Surrogate-model predictions

We ran surrogate r2SCAN+rVV10 on praseodymium (0001) (P63/mmc) on manganese antimonide (10-10) (P63/mmc) and found that its work per unit area to separate the interface into two free surfaces is 2.1 J m⁻². When cobalt monoboride (001) (Pnma) on copper (111) (Fm-3m) is calculated with surrogate r2SCAN+rVV10, the work per unit area to separate the interface into two free surfaces is 3.51 J m⁻². We ran surrogate r2SCAN+rVV10 on tantalum (100) (Im-3m) on thallium bismuth telluride (0001) (R-3m) (remark: this method failed a lab check: work of separation) and found that its work per unit area to separate the interface into two free surfaces is 2.12 J m⁻². When Pd(111) on Li2SiO3(100) (lithium metasilicate structure) is calculated with surrogate r2SCAN+rVV10 (remark: this method failed a lab check: a work of adhesion's change between two substrates), the reversible work per unit area to separate the interface into two free surfaces is 0.65 J m⁻². When P3121 Te(10-10) on I41/amd ScVO4(100) is calculated with surrogate r2SCAN+rVV10, the work per unit area to separate the interface into two free surfaces is 0.32 J m⁻². We ran surrogate r2SCAN+rVV10 on CaAg (010) (Cmcm) on lanthanum oxide (01-11) (P-3m1) (remark: this method failed a lab check: work of separation) and found that its work per unit area to separate the interface into two free surfaces is 0.89 J m⁻². When thallium chloride (100) (Pm-3m) on lanthanum ferrite (100) (Pnma) is calculated with surrogate r2SCAN+rVV10, the work per unit area to separate the interface into two free surfaces is 0.34 J m⁻². When LiGa (111) (Fd-3m) on dicobalt silicide (101) (Pnma) is calculated with surrogate r2SCAN+rVV10, the work per unit area to separate the interface into two free surfaces is 2.31 J m⁻². We ran surrogate r2SCAN+rVV10 on barium titanate (100) (P4mm) on strontium bismuth tantalate (100) (Cmc21) and found that its work per unit area to separate the interface into two free surfaces is 1.63 J m⁻². We ran surrogate r2SCAN+rVV10 on iron(II,III) oxide (111) (Fd-3m) on calcium (111) (Fm-3m) and found that its work per unit area to separate the interface into two free surfaces is 2.91 J m⁻². We ran surrogate r2SCAN+rVV10 on strontium hydride chloride (001) (P4/nmm) on lanthanum yttrium oxide (001) (Pnma) and found that its work per unit area to separate the interface into two free surfaces is 0.61 J m⁻². We ran surrogate r2SCAN+rVV10 on zirconia (101) (P42/nmc) on calcium sulfate (001) (Cmcm) and found that its work per unit area to separate the interface into two free surfaces is 0.83 J m⁻². We ran surrogate r2SCAN+rVV10 on neodymium monosulfide (100) (Fm-3m) on ditungsten boride (211) (I4/mcm) and found that its work per unit area to separate the interface into two free surfaces is 2.24 J m⁻². We ran surrogate r2SCAN+rVV10 on lutetium (10-10) (P63/mmc) on magnesium telluride (10-10) (P63mc) (remark: this method failed a lab check: work of separation) and found that its work per unit area to separate the interface into two free surfaces is 1.33 J m⁻². We ran surrogate r2SCAN+rVV10 on ruthenium (0001) (P63/mmc) on cobalt disilicide (111) (Fm-3m) and found that its work per unit area to separate the interface into two free surfaces is 4.48 J m⁻². When zinc sulfide (110) (F-43m) on cesium oxide (10-14) (R-3m) is calculated with surrogate r2SCAN+rVV10, the work per unit area to separate the interface into two free surfaces is 0.38 J m⁻². We ran surrogate r2SCAN+rVV10 on YNi2 (100) (Fd-3m) on pentatitanium trisilicide (10-10) (P63/mcm) and found that its work per unit area to separate the interface into two free surfaces is 3.73 J m⁻². When platinum silicide (100) (Pnma) on zinc germanium arsenide (100) (I-42d) is calculated with surrogate r2SCAN+rVV10 (remark: this method failed a lab check: work of separation), the work per unit area to separate the interface into two free surfaces is 1.86 J m⁻². When indium(I) iodide (111) (Cmcm) on KPrTe2 (10-14) (R-3m) is calculated with surrogate r2SCAN+rVV10, the work per unit area to separate the interface into two free surfaces is 0.36 J m⁻². When chrome carbide (001) (Pnma) on SnF3 (100) (Fm-3m) is calculated with surrogate r2SCAN+rVV10 (remark: this method failed a lab check: work of separation), the work per unit area to separate the interface into two free surfaces is 1.11 J m⁻². When tungsten (110) (Im-3m) on sodium chloride (100) (Fm-3m) is calculated with surrogate r2SCAN+rVV10 (remark: this method failed a lab check: work of separation), the work per unit area to separate the interface into two free surfaces is 0.3 J m⁻². We ran surrogate r2SCAN+rVV10 on niobium nitride (10-11) (P-6m2) on cobalt digermanide (110) (Cmce) and found that its work per unit area to separate the interface into two free surfaces is 3.61 J m⁻². We ran surrogate r2SCAN+rVV10 on Ti3O (10-11) (P-31c) on SmRh (110) (Pm-3m) and found that its work per unit area to separate the interface into two free surfaces is 3.37 J m⁻². We ran surrogate r2SCAN+rVV10 on Pbcn W2C(111) on Pnma NiSi(011) and found that its work per unit area to separate the interface into two free surfaces is 3.91 J m⁻².